Estimates from a network trained on simulations for materials that may not exist (not simulated directly):

With ML-r2SCAN shifted to the HSE06 gap, we obtain for MnBe₇C₄ [P6₃mc] a refractive index for 589 nm light polarised parallel to the c-axis of 3.20.
With ML-r2SCAN+rVV10 and r2SCAN, we obtain for BaLa₂Se₄ [Pnma] an electron polaron coupling constant α of 1.84.